Estimated by a model fitted to DFT

Calculations on chromium in an interstitial position paired with potassium in an interstitial position in baddeleyite-type HfO2 with ML-HSE06 yield a binding energy (positive = bound) for Cr_i^{3+} + K_i^{+} ⇌ (Cr_i-K_i)^{4+} of -0.47 eV.

With ML-HSE06, we obtain for germanium substituting for gallium paired with chromium in an interstitial position in wurtzite GaN a binding energy (positive = bound) for Ge_Ga^{+} + Cr_i^{0} ⇌ (Ge_Ga-Cr_i)^{+} of 0.2 eV.

With surrogate HSE06, we obtain for silver substituting for gallium paired with barium substituting for gallium in CuAu-type GaInAs2 (ordered alloy phase) a binding energy (positive = bound) for neutral pair from neutral constituents of 0.55 eV.

With estimated HSE06, we obtain for boron substituting for tungsten paired with molybdenum substituting for tungsten in 2H-WS2 (P63/mmc) (remark: shallow levels aren't counted) an acceptor ionization energy (0/-) of 0.21 eV.

Calculations on an oxygen monovacancy paired with sodium in an interstitial position in α-quartz SiO2 (P3221) with ML-predicted HSE06 yield a binding energy (positive = bound) for Fermi level in the middle of the gap of -0.02 eV.

Calculations on antimony substituting for germanium paired with manganese in an interstitial position in hexagonal GeO2 with ML-estimated HSE06 yield a binding energy (positive = bound) for Fermi level at the conduction band minimum of 1.02 eV.

Calculations on Sr migration by the interstitial mechanism in Si (Fd-3m) (diamond-cubic, charge +2) with surrogate HSE06 yield a migration barrier of 1.56 eV.

Calculations on interstitial Be next to interstitial Mn in α-Al2O3 (R-3c) with surrogate HSE06 (remark: shallow levels aren't counted) yield a (3+/2+) charge transition level below the CBM of 3.71 eV.

Calculations on strontium substituting for beryllium paired with zinc substituting for beryllium in wurtzite BeO (P63mc) with estimated HSE06 (remark: shallow levels aren't counted) yield a (2+/+) charge transition level above the VBM of 0.26 eV.

With ML-predicted HSE06, we obtain for P on Si's site next to a vacancy of C in 3C-SiC (F-43m) (remark: shallow levels aren't counted) a (3+/2+) charge transition level above the VBM of 0.74 eV.

With ML-predicted HSE06, we obtain for germanium substituting for copper paired with hafnium substituting for copper in cuprite Cu2O a binding energy (positive = bound) for Ge_Cu^{0} + Hf_Cu^{+} ⇌ (Ge_Cu-Hf_Cu)^{+} of 0.29 eV.

Calculations on arsenic substituting for molybdenum paired with zinc substituting for molybdenum in 2H-MoS2 with surrogate HSE06 yield a binding energy (positive = bound) for As_Mo^{0} + Zn_Mo^{0} ⇌ (As_Mo-Zn_Mo)^{0} of 0.65 eV.

With surrogate HSE06, we obtain for tin substituting for germanium paired with iron in an interstitial position in zincblende SiGe (ordered alloy phase) a binding energy (positive = bound) for Fermi level at the conduction band minimum of 0.07 eV.

With estimated HSE06, we obtain for chromium in an interstitial position paired with iron in an interstitial position in zincblende AlAs (F-43m) a binding energy (positive = bound) for Fermi level in the middle of the gap of 0.46 eV.

Calculations on carbon substituting for oxygen paired with molybdenum substituting for titanium in anatase TiO2 with estimated HSE06 yield a binding energy (positive = bound) for Fermi level at the conduction band minimum of 0.43 eV.

With estimated HSE06, we obtain for carbon substituting for oxygen paired with copper in an interstitial position in monoclinic Ga2O3 a binding energy (positive = bound) for C_O^{2+} + Cu_i^{+} ⇌ (C_O-Cu_i)^{3+} of -0.01 eV.